Surrogate-model predictions

formula, space group, system, theory, remark, result
rutile SnO2, P42/mnm, Nb on Sn's site next to Y on Sn's site, estimated HSE, shallow levels aren't counted, donor ionization energy (+1/0) 2.44 eV
wurtzite AlN, -, Ca_{Al}-Al_{i} pair, ML-predicted HSE, -, binding energy of the complex (positive if bound) for (Ca_{Al}-Al_{i}) (q = -2) formed from Ca_{Al} (q = -1) + Al_{i} (q = -1) 0.25 eV
fcc Cu, #225, vacancy-assisted diffusion of substitutional chromium on copper sites, ML-estimated r²SCAN, -, migration barrier 0.76 eV
α-GaN, -, As_{N}-Re_{Ga} pair, ML-predicted HSE, shallow levels aren't counted, (+1/0) level relative to the valence band maximum 2.51 eV
4H-SiC, -, Te_{Si}-Vac_{Si} pair, surrogate HSE, -, binding energy of the complex (positive if bound) for (Te_{Si}-Vac_{Si}) (q = -2) formed from Te_{Si} (q = 0) + Vac_{Si} (q = -2) 2.8 eV
ordered Hf0.5Zr0.5O2, #7, "Be_{Zr}-O_{i} pair, alloy with ordered site occupancy", ML-estimated HSE, -, binding energy of the complex (positive if bound) for (Be_{Zr}-O_{i}) (q = -4) formed from Be_{Zr} (q = -2) + O_{i} (q = -2) 0.1 eV
zinc-blende ZnSe, -, Mn_{Zn}-Na_{Zn} pair, ML-predicted HSE, -, binding energy of the complex (positive if bound) for neutral defects 0.84 eV
β-Ga2O3, C2/m, F on O's site next to Sr on Ga's site, ML-HSE, shallow levels aren't counted, donor ionization energy (+1/0) 3.61 eV
HfO2, P21/c, "Si migration by the interstitial mechanism, monoclinic, charge +2", ML-estimated r²SCAN, -, migration barrier 2.77 eV
diamond-cubic Ge, Fd-3m, O on Ge's site next to Te on Ge's site, ML-estimated HSE, -, binding energy of the complex (positive if bound) for (O_{Ge}-Te_{Ge}) (q = 0) formed from O_{Ge} (q = -2) + Te_{Ge} (q = +2) 2.25 eV
corundum (Al2O3), -, Be_{Al}-Ge_{Al} pair, ML-HSE, -, binding energy of the complex (positive if bound) for (Be_{Al}-Ge_{Al}) (q = +2) formed from Be_{Al} (q = +1) + Ge_{Al} (q = +1) -0.12 eV
beta-Si3N4, -, Ge_{Si}-Li_{Si} pair, ML-predicted HSE, -, binding energy of the complex (positive if bound) for E_F = E_v + E_g/2 -0.01 eV
rhombohedral AlLaO3, #167, Ge_{Al}-Hf_{Al} pair, ML-HSE, -, binding energy of the complex (positive if bound) for (Ge_{Al}-Hf_{Al}) (q = 0) formed from Ge_{Al} (q = 0) + Hf_{Al} (q = +1) + e⁻ 0.23 eV
CdTe, F-43m, "Cr migration by the interstitial mechanism, zinc-blende, charge 0", surrogate r²SCAN, -, migration barrier 0.49 eV
monoclinic ZrO2, #14, Ga_{O}-Vac_{Zr} pair, ML-predicted HSE, -, binding energy of the complex (positive if bound) for (Ga_{O}-Vac_{Zr}) (q = +1) formed from Ga_{O} (q = +5) + Vac_{Zr} (q = -4) 6.36 eV
2H-MoS2, P63/mmc, Re on Mo's site next to Zn on Mo's site, ML-estimated HSE, -, binding energy of the complex (positive if bound) for E_F = E_v + E_g/2 0.94 eV
orthorhombic Si2N2O, #36, "tin interstitial migration, net charge 0", ML-estimated r²SCAN, -, migration barrier 0.85 eV
zircon (ZrSiO4), -, Al_{Zr}-Sn_{Si} pair, ML-predicted HSE, shallow levels aren't counted, (+1/0) level relative to the valence band maximum 0.52 eV